Estimated by a model fitted to DFT

Carbon at an oxygen site next to a beryllium interstitial in m-ZrO2 was studied in ML-HSE06, where its energy released by the reaction C_O(+4) + Be_i(+2) → C_O–Be_i(+6) equals -0.73 eV.
Si occupying one O site paired with the Ba_Hf substitutional defect at nearest-neighbour distance in monoclinic HfO2 (space group P21/c) was studied in ML-predicted HSE06 (remark: shallow levels aren't counted), where its ε(+2/0) referenced to the valence band edge equals 3.26 eV.
Within estimated HSE06, the first-neighbour pair formed by a single Fe atom replacing Al and an empty O lattice site in α-Al2O3 (space group R-3c) is found to have a E_B (neutral) of 1.69 eV.
The Ni_i defect and an empty C lattice site on neighbouring sites in 4H-SiC (space group P63mc) was studied in ML-estimated HSE06, where its energy gain upon v_C(-1) + Ni_i(0) → v_C–Ni_i(-1) equals 2.63 eV.
Within surrogate HSE06, Al in place of one Ga atom paired with a Cr interstitial in wurtzite GaN (remark: shallow levels aren't counted) is found to have a charge transition level (+3/+2) below the conduction band minimum of 2.62 eV.